Estimated by a model fitted to DFT

According to ML-estimated HSE06, a nearest-neighbor H_{i}–S_{O} pair in α-alumina has a pairing energy (S_{O}⁰ + H_{i}⁺ ⇌ (S_{O}–H_{i})⁺, positive if bound) of 0.7 eV.
At the ML-estimated HSE06 level, Ag on B's site next to As on N's site in h-BN [P63/mmc] (remark: shallow levels aren't counted) shows a charge-state transition level (2+/+) referenced to the VBM of 0.93 eV.
According to ML-estimated HSE06, a nearest-neighbor Cu_{i}–Zn_{Si} pair in quartz (silica) [P3221, #154] (remark: shallow levels aren't counted) has a charge-state transition level (+/0) referenced to the VBM of 2.25 eV.
At the ML-predicted HSE06 level, a nearest-neighbor C_{i}–Re_{Hf} pair in ferroelectric orthorhombic hafnium oxide shows a pairing energy (neutral pair from neutral constituents, positive if bound) of 1.67 eV.
At the estimated HSE06 level, a nearest-neighbor Li_{i}–La_{Si} pair in disilicon dinitride oxide [Cmc21, #36] (remark: shallow levels aren't counted) shows a charge-state transition level (0/2-) under the CBM of 0.8 eV.
According to ML-estimated HSE06, Fe on In's site next to interstitial Fe in bixbyite In2O3 [Ia-3] (remark: shallow levels aren't counted) has a charge-state transition level (3+/2+) referenced to the VBM of 0.8 eV.
At the estimated HSE06 level, a nearest-neighbor Ti_{Al}–I_{N} pair in wurtzite aluminum nitride [P63mc, #186] shows a pairing energy (I_{N}²⁺ + Ti_{Al}⁺ ⇌ (I_{N}–Ti_{Al})³⁺, positive if bound) of -0.85 eV.
According to ML-estimated r2SCAN, migration of the phosphorus interstitial in zinc telluride [F-43m, #216] (zinc-blende, q = +1) has a migration barrier of 0.53 eV.
At the surrogate r2SCAN level, tantalum-vacancy-assisted migration of tantalum-site yttrium in tantalum nitride [P-6m2, #187] (WC-type) shows a migration barrier of 3.97 eV.
At the ML-estimated HSE06 level, a nearest-neighbor Cr_{i}–Mg_{W} pair in 2H-tungsten diselenide shows a pairing energy (Mg_{W}³⁻ + Cr_{i}⁺ ⇌ (Mg_{W}–Cr_{i})²⁻, positive if bound) of 2.1 eV.
According to surrogate HSE06, a nearest-neighbor Cr_{i}–C_{S} pair in 2H-tungsten disulfide [P63/mmc, #194] (remark: shallow levels aren't counted) has a charge-state transition level (+/0) referenced to the VBM of 0.33 eV.
According to ML-HSE06, a nearest-neighbor As_{Si}–Ag_{Si} pair in diamond cubic silicon [Fd-3m, #227] has a pairing energy (Ag_{Si}⁻ + As_{Si}⁺ ⇌ (Ag_{Si}–As_{Si})⁰, positive if bound) of 1.06 eV.